Estimates for ideal, clean interfaces

We ran ML-predicted r²SCAN+rVV10 on NdPt2(110) deposited on NaMgF3(001) (remark: this method failed a lab check: work of separation) and found that its separation work is 1.07 J/m².
We ran ML-predicted r²SCAN+rVV10 on Pm-3m CoGa(110) on C2/m TiO(201) and found that its separation work is 2.67 J/m².
We ran ML-predicted r²SCAN+rVV10 on TiSi(210) covered by Ni(111) (remark: this method has passed no lab check, and failed one on pairs that react) and found that its ideal work of separation (W_sep) is 4.01 J/m².
When Na4OI2(001) deposited on RuSi(100) is calculated with ML-predicted r²SCAN+rVV10, the separation work is 0.84 J/m².
We ran ML-predicted r²SCAN+rVV10 on TiGa3(001) deposited on MgGeP2(101) (remark: this method failed a lab check: work of separation) and found that its separation work is 1.59 J/m².
When Mg(0001) on TiO2(001) (anatase structure) is calculated with ML-predicted r²SCAN+rVV10 (remark: this method failed a lab check: a work of adhesion's change between two substrates), the ideal work of separation (W_sep) is 1.23 J/m².
When MoO3(100) deposited on ThS2(100) is calculated with ML-predicted r²SCAN+rVV10, the separation work is 0.77 J/m².
When P63/mmc Re(0001) on P63/mmc TiSe(10-10) is calculated with ML-predicted r²SCAN+rVV10, the separation work is 2.83 J/m².
We ran ML-predicted r²SCAN+rVV10 on SrSn2As2(0001) deposited on Ge4As2Te7(0001) (remark: this method failed a lab check: work of separation) and found that its separation work is 0.45 J/m².
When Cs2PtCl6(100) deposited on Sr4As2O(001) is calculated with ML-predicted r²SCAN+rVV10, the separation work is 0.25 J/m².
We ran ML-predicted r²SCAN+rVV10 on TiO2(112) [I4_1/amd] deposited on Ta3N5(110) and found that its separation work is 1.09 J/m².
We ran ML-predicted r²SCAN+rVV10 on polar orthorhombic hafnia-type HfO2(110) covered by AgMg(110) (remark: this method failed a lab check: a work of adhesion's change between two substrates) and found that its ideal work of separation (W_sep) is 1.43 J/m².
When Gd2BiO2(001) deposited on Ti2AlC(0001) is calculated with ML-predicted r²SCAN+rVV10, the separation work is 3.43 J/m².
We ran ML-predicted r²SCAN+rVV10 on Pm-3m NdCd(100) on I41/amd HfSiO4(101) (remark: this method failed a lab check: work of separation) and found that its separation work is 2.07 J/m².
We ran ML-predicted r²SCAN+rVV10 on Cu2GeTe3(010) deposited on NbSe2(0001) and found that its separation work is 0.34 J/m².
We ran ML-predicted r²SCAN+rVV10 on R-3 MgPdF6(01-12) on R-3c InBO3(10-11) and found that its separation work is 0.81 J/m².